Approximate values from a learned model for real and hypothetical materials

## Re3Mg (R-3c), (01-12) surface
ML-DFT (r2SCAN) results
WF: 4.0 eV

## Er5Mg3Mn3Sb3Pt3(011) (Immm, no. 71)
ML-DFT (r2SCAN) results
WF: 3.5 eV

## V5TaSi4(100) (P4/m, no. 83)
ML-r2SCAN+rVV10 results
WF: 4.1 eV

## CaNiGe(10-10) (P63/mmc, no. 194)
ML-DFT (r2SCAN) results
WF: 3.4 eV

## Sc2RuSnC(105) (P4/mmm, no. 123)
ML-DFT (r2SCAN) results
WF: 3.6 eV

## MgNdBi(013) (Pnma, no. 62)
ML-r2SCAN+rVV10 results
WF: 3.4 eV

## Pt4Si (P4/nmm), (112) surface
ML-r2SCAN+rVV10 results
WF: 5.5 eV

## Mn4TiS8 (R-3m), (01-12) surface
ML-DFT (r2SCAN) results
WF: 5.4 eV